According to ML-r²SCAN, the (011) surface of NiWO4 [P2/c] (from the bulk band edges) has an ionization potential (IP) of 6.5 eV.
At the ML-r²SCAN level, Gd₂ScBiO₆ (gadolinium scandium bismuth oxide) [C2/m, monoclinic] (remark: without LO-TO splitting) shows a top zone-centre optical mode of 607 1/cm.